Crystal  Symmetry  Case  Functional  Result
BiSe2  I212121  -  ML-r2SCAN+rVV10  enthalpy of formation -0.27 eV per atom
Hf3NH2  R-3m  -  ML-r²SCAN  elastic shear modulus 82 GPa
ZnWO4  P2/c  O diffusion via vacancies, ion charge: -2, path: the easiest  ML-r2SCAN on a learned potential's paths  barrier height for migration 1.13 eV
ZrOTe  P4/nmm  -  ML-HSE06  static dielectric constant 19.1